Machine-learning estimates, not calculations

The fluorine-copper pair (F<sub>i</sub>–Cu<sub>i</sub>) in alpha-quartz silica was studied in estimated HSE, where its binding energy E<sub>b</sub> (energy released on pairing) for Cu<sub>i</sub><sup>+1</sup> + F<sub>i</sub><sup>-1</sup> ⇌ (Cu<sub>i</sub>–F<sub>i</sub>)<sup>0</sup> equals 1.45 eV.
The scandium-niobium pair (Sc<sub>In</sub>–Nb<sub>In</sub>) in bixbyite indium(III) oxide (space group Ia-3) was studied in surrogate HSE, where its binding energy E<sub>b</sub> (energy released on pairing) for neutral pair from neutral constituents equals 0.15 eV.
The copper-boron pair (Cu<sub>Ga</sub>–B<sub>Ga</sub>) in wurtzite gallium nitride was studied in ML-estimated HSE, where its binding energy E<sub>b</sub> (energy released on pairing) for neutral pair from neutral constituents equals 0.31 eV.
Within ML-estimated HSE, the tin-hafnium pair (Sn<sub>Sc</sub>–Hf<sub>Sc</sub>) in cubic scandia (space group Ia-3) is found to have a binding energy E<sub>b</sub> (energy released on pairing) for Hf<sub>Sc</sub><sup>+1</sup> + Sn<sub>Sc</sub><sup>-1</sup> ⇌ (Hf<sub>Sc</sub>–Sn<sub>Sc</sub>)<sup>0</sup> of 0.4 eV.
The rhenium-carbon pair (Re<sub>Al</sub>–C<sub>Al</sub>) in sapphire (aluminum oxide) was studied in ML-HSE, where its binding energy E<sub>b</sub> (energy released on pairing) for C<sub>Al</sub><sup>-1</sup> + Re<sub>Al</sub><sup>0</sup> ⇌ (C<sub>Al</sub>–Re<sub>Al</sub>)<sup>-1</sup> equals 2.11 eV.
Within ML-HSE, the rhenium-aluminum pair (Re<sub>In</sub>–Al<sub>In</sub>) in zinc-blende indium phosphide (space group F-43m) is found to have a binding energy E<sub>b</sub> (energy released on pairing) for Al<sub>In</sub><sup>0</sup> + Re<sub>In</sub><sup>+2</sup> ⇌ (Al<sub>In</sub>–Re<sub>In</sub>)<sup>+2</sup> of -0.05 eV.
The hydrogen-tungsten pair (H<sub>i</sub>–W<sub>B</sub>) in c-boron nitride was studied in estimated HSE, where its binding energy E<sub>b</sub> (energy released on pairing) for W<sub>B</sub><sup>+1</sup> + H<sub>i</sub><sup>0</sup> ⇌ (W<sub>B</sub>–H<sub>i</sub>)<sup>+1</sup> equals 2.42 eV.
The germanium-carbon pair (Ge<sub>Zn</sub>–C<sub>Zn</sub>) in sphalerite (zinc sulphide) was studied in ML-predicted HSE, where its binding energy E<sub>b</sub> (energy released on pairing) for C<sub>Zn</sub><sup>+2</sup> + Ge<sub>Zn</sub><sup>+2</sup> ⇌ (C<sub>Zn</sub>–Ge<sub>Zn</sub>)<sup>+4</sup> equals -1.22 eV.
Within surrogate HSE, the iron-tungsten pair (Fe<sub>i</sub>–W<sub>Zr</sub>) in zircon-type ZrSiO<sub>4</sub> is found to have a binding energy E<sub>b</sub> (energy released on pairing) for W<sub>Zr</sub><sup>0</sup> + Fe<sub>i</sub><sup>+1</sup> ⇌ (W<sub>Zr</sub>–Fe<sub>i</sub>)<sup>+1</sup> of 0.76 eV.
Within ML-HSE, the copper-fluorine pair (Cu<sub>i</sub>–F<sub>O</sub>) in monoclinic zirconium dioxide is found to have a binding energy E<sub>b</sub> (energy released on pairing) for F<sub>O</sub><sup>+1</sup> + Cu<sub>i</sub><sup>+2</sup> ⇌ (F<sub>O</sub>–Cu<sub>i</sub>)<sup>+3</sup> of -0.35 eV.
Within ML-HSE, the oxygen-rhenium pair (O<sub>i</sub>–Re<sub>Zn</sub>) in wurtzite zinc oxide (space group P6<sub>3</sub>mc) is found to have a binding energy E<sub>b</sub> (energy released on pairing) for Re<sub>Zn</sub><sup>+3</sup> + O<sub>i</sub><sup>0</sup> ⇌ (Re<sub>Zn</sub>–O<sub>i</sub>)<sup>+3</sup> of 0.23 eV.
A vanadium-on-silicon substitution complexed with a titanium-on-silicon substitution in 4H-silicon carbide (space group P6<sub>3</sub>mc) was studied in surrogate HSE, where its binding energy E<sub>b</sub> (energy released on pairing) for Ti<sub>Si</sub><sup>0</sup> + vanadium<sub>Si</sub><sup>+1</sup> ⇌ (Ti<sub>Si</sub>–vanadium<sub>Si</sub>)<sup>+1</sup> equals 0.19 eV.